Calculated results with some random noise added

Within approximate hybrid DFT (HSE06), a vacancy–F defect pair (V$_\text{O}$–F$_\text{O}$) in alpha-Al$_{2}$O$_{3}$ is found to have a pair binding energy (F$_\text{O}$[1+] + V$_\text{O}$[1-] -> (F$_\text{O}$-V$_\text{O}$)[0], energy released on pairing) of 1.68 eV. Within approximate hybrid DFT (HSE06), a F–F defect pair (F$_\text{O}$–F$_\text{O}$) in antiferrodistortive SrTiO$_{3}$ (remark: sensitive to the host's soft mode; the perfect host can distort, which the reference lacks) is found to have a pair binding energy (Fermi level at the host's own trapped hole's level, energy released on pairing) of -0.16 eV. A H–S defect pair (H$_\text{i}$–S$_\text{C}$) in cubic diamond (C) was studied in approximate hybrid DFT (HSE06), where its pair binding energy (Fermi energy at mid-gap, energy released on pairing) equals 3.35 eV. A N–B defect pair (N$_\text{i}$–B$_\text{Al}$) in wurtzite AlN was studied in approximate hybrid DFT (HSE06), where its pair binding energy (B$_\text{Al}$[1+] + N$_\text{i}$[2+] -> (B$_\text{Al}$-N$_\text{i}$)[3+], energy released on pairing) equals 1.85 eV. A F–P defect pair (F$_\text{i}$–P$_\text{N}$) in wurtzite GaN was studied in approximate hybrid DFT (HSE06) (remark: F_i can rearrange into a lower defect), where its pair binding energy (Fermi energy at mid-gap, energy released on pairing) equals -0.05 eV. A vacancy of W next to interstitial H in 2H-WSe2 [P63/mmc] was studied in approximate hybrid DFT (HSE06), where its pair binding energy (V$_\text{W}$[2-] + H$_\text{i}$[0] -> (V$_\text{W}$-H$_\text{i}$)[2-], energy released on pairing) equals 2.07 eV. A Zn–C defect pair (Zn$_\text{Ga}$–C$_\text{As}$) in zinc-blende GaAs was studied in approximate hybrid DFT (HSE06), where its pair binding energy (neutral defects, energy released on pairing) equals -0.56 eV. A F–F defect pair (F$_\text{O}$–F$_\text{O}$) in cubic Sc$_{2}$O$_{3}$ [#206] was studied in approximate hybrid DFT (HSE06), where its pair binding energy (Fermi level at the host's own trapped hole's level, energy released on pairing) equals 0.03 eV. A Ti–N defect pair (Ti$_\text{In}$–N$_\text{O}$) in cubic In$_{2}$O$_{3}$ was studied in approximate hybrid DFT (HSE06), where its pair binding energy (N$_\text{O}$[1+] + Ti$_\text{In}$[1+] -> (N$_\text{O}$-Ti$_\text{In}$)[2+], energy released on pairing) equals 0.7 eV. A vacancy–Ca defect pair (V$_\text{O}$–Ca$_\text{Hf}$) in monoclinic HfO$_{2}$ was studied in approximate hybrid DFT (HSE06), where its pair binding energy (Ca$_\text{Hf}$[2-] + V$_\text{O}$[2+] -> (Ca$_\text{Hf}$-V$_\text{O}$)[0], energy released on pairing) equals 2.13 eV. Within approximate hybrid DFT (HSE06), N on O's site next to a vacancy of O in hexagonal La2O3 [P-3m1] (remark: a level of v_O(-1) may be missing; a level of N_O–v_O may be missing) is found to have a pair binding energy (N$_\text{O}$[1-] + V$_\text{O}$[1-] -> (N$_\text{O}$-V$_\text{O}$)[2-], energy released on pairing) of -0.49 eV. A Si–P defect pair (Si$_\text{C}$–P$_\text{C}$) in 4H-SiC was studied in approximate hybrid DFT (HSE06), where its pair binding energy (Fermi energy at the valence band edge, energy released on pairing) equals -0.44 eV.